| formula | space group | case | functional | remark | result |
|---|---|---|---|---|---|
| SrP₂TeO₈ | #14 | - | ML-DFT-r2SCAN | - | effective mass (holes) 6 mₑ |
| C26H26F2O2Cr | C2 | - | ML-r2SCAN+rVV10 | - | effective mass (holes) 30 mₑ |
| Zr₃Pd₅(001) slab | #123 | - | ML-BEEF-vdW, on RPBE's structures | - | BEEF-vdW hydrogen adsorption energy E_ads -0.3 eV |
| In₀.₅Ga₀.₅As₀.₉₃₇₅Sb₀.₀₆₂₅/Al₀.₁₂₅Ga₀.₈₇₅As₀.₃₇₅Sb₀.₆₂₅, (001) orientation, at the in-plane lattice constant of InP | - | - | ML-HSE06+SOC | this method failed a lab check | CBO (Al₀.₁₂₅Ga₀.₈₇₅As₀.₃₇₅Sb₀.₆₂₅ − In₀.₅Ga₀.₅As₀.₉₃₇₅Sb₀.₀₆₂₅) 0.6 eV |
| Y3RuAl3 | C2/m | (31-1) surface | ML-DFT-r2SCAN | - | surface energy σ 1.2 J m-2 |
| SrMgB2O5 | P21/c | Be on B's site | ML-DFT-HSE06 | further charges may be stable | E(+1/0) - E_VBM 1.0 eV |
| Ti₂CrAl₆(001) slab | #21 | - | an ML model of the study of adsorption in HSE06 (starting from r2SCAN's structures) | - | DFT-HSE06 adsorption energy of atomic hydrogen -0.5 eV |
| Sr₃(PO₄)₂ | #166 | carbon incorporated on the oxygen sublattice | ML-DFT-HSE06 | further charges may be stable | E(+1/0) - E_VBM 3.1 eV |
| amorphous As-S-Sb (36 at.% S and 22 at.% Sb, balance As) | - | - | ML-r2SCAN+D3 | a learned potential made the glass | predicted band gap E_g excluding band-tail states 1.5 eV |
| Hf | #194 | La in dilute solid solution | ML-DFT-r2SCAN | - | solution enthalpy referenced to the pure solute element 1.1 eV |
| Zn in Ir at 450 K | - | - | ML-DFT-r2SCAN | - | intergranular segregation free energy -0.3 eV |
| AgZnPS4 | P21/c | Ag on Zn's site | ML-DD-RSH-CAM | further charges may be stable | E(0/-1) - E_VBM 1.0 eV |
| MgN₇(011) slab | #74 | from the bulk band edges | ML-DFT-HSE06 | - | ionization potential (IP) 7.7 eV |
| CuCoS4 | P2/m | - | ML-DFT-r2SCAN | - | modulus of rigidity (G) 53 GPa |
| Ba₂ZnNpO₆ | #225 | - | ML-DFT-HSE06 | - | high-frequency dielectric constant 4.3 |
| K₃Hg(NO₂)₄(NO₃) | #2 | - | ML-r2SCAN+rVV10 | - | bulk modulus K 23 GPa |